# Predictions of a model fitted to DFT

## interface between BaPt and amorphous ZrO2, interfacial oxygen 7 nm⁻²
ML-r²SCAN results
remark: a learned potential made the glass
unrelaxed work of adhesion: 2.71 J/m2

## interface between crystalline HfWC2 and amorphous ZrO2
ML-r²SCAN results
remark: a learned potential made the glass
unrelaxed work of adhesion: 2.20 J/m2

## interface between Sb3Si and amorphous SiO2
ML-r²SCAN results
remark: a learned potential made the glass
unrelaxed work of adhesion: 0.09 J/m2

## interface between crystalline MoRu and amorphous ZrO2, interfacial oxygen 7 nm⁻²
ML-r²SCAN results
remark: a learned potential made the glass
unrelaxed work of adhesion: 2.56 J/m2

## interface between Bi3Ir and amorphous Al2O3
ML-r²SCAN results
remark: a learned potential made the glass
unrelaxed work of adhesion: 0.16 J/m2

## interface between Pt3Ga and amorphous SiO2
ML-r²SCAN results
remark: a learned potential made the glass
unrelaxed work of adhesion: 0.30 J/m2

## interface between crystalline Ti3ZrN4 and amorphous HfO2, interfacial oxygen 7 nm⁻²
ML-r²SCAN results
remark: a learned potential made the glass
unrelaxed work of adhesion: 4.63 J/m2

## largely disordered Zn3Pt on amorphous HfSiO4
ML-r²SCAN results
remark: a learned potential made the glass
unrelaxed work of adhesion: 0.82 J/m2

## interface between largely disordered Zr3Al and amorphous HfO2, interfacial oxygen 7 nm⁻²
ML-r²SCAN results
remark: a learned potential made the glass
unrelaxed work of adhesion: 3.24 J/m2

## interface between PtHf and amorphous HfO2
ML-r²SCAN results
remark: a learned potential made the glass
unrelaxed work of adhesion: 3.48 J/m2

## interface between La3Ti and amorphous HfSiO4
ML-r²SCAN results
remark: a learned potential made the glass
unrelaxed work of adhesion: 2.87 J/m2

## AgSb on amorphous Al2O3
ML-r²SCAN results
remark: a learned potential made the glass
unrelaxed work of adhesion: 0.27 J/m2

## interface between largely disordered Tl3Hf and amorphous ZrO2, interfacial oxygen 7 nm⁻²
ML-r²SCAN results
remark: a learned potential made the glass
unrelaxed work of adhesion: 3.55 J/m2

## crystalline V3ScN4 on amorphous ZrO2
ML-r²SCAN results
remark: a learned potential made the glass
unrelaxed work of adhesion: 1.93 J/m2

## interface between Ag3Ta and amorphous SiO2
ML-r²SCAN results
remark: a learned potential made the glass
unrelaxed work of adhesion: 0.23 J/m2

## interface between crystalline RhW and amorphous ZrO2, interfacial oxygen 7 nm⁻²
ML-r²SCAN results
remark: a learned potential made the glass
unrelaxed work of adhesion: 2.45 J/m2

## crystalline Hf3MoC4 on amorphous ZrO2
ML-r²SCAN results
remark: a learned potential made the glass
unrelaxed work of adhesion: 2.22 J/m2

## interface between Mg3Ru and amorphous HfSiO4, interfacial oxygen 7 nm⁻²
ML-r²SCAN results
remark: a learned potential made the glass
unrelaxed work of adhesion: 2.28 J/m2

## Y3Ru on amorphous Al2O3
ML-r²SCAN results
remark: a learned potential made the glass
unrelaxed work of adhesion: 3.28 J/m2

## interface between largely disordered LaMg and amorphous Al2O3
ML-r²SCAN results
remark: a learned potential made the glass
unrelaxed work of adhesion: 3.20 J/m2

## interface between MoHf and amorphous Al2O3
ML-r²SCAN results
remark: a learned potential made the glass
unrelaxed work of adhesion: 3.37 J/m2

## interface between crystalline CaRe and amorphous ZrO2, interfacial oxygen 7 nm⁻²
ML-r²SCAN results
remark: a learned potential made the glass
unrelaxed work of adhesion: 3.27 J/m2

## interface between crystalline Mo3Zr and amorphous ZrO2, interfacial oxygen 7 nm⁻²
ML-r²SCAN results
remark: a learned potential made the glass
unrelaxed work of adhesion: 3.25 J/m2

## Ag3Cr on amorphous Al2O3
ML-r²SCAN results
remark: a learned potential made the glass
unrelaxed work of adhesion: 0.76 J/m2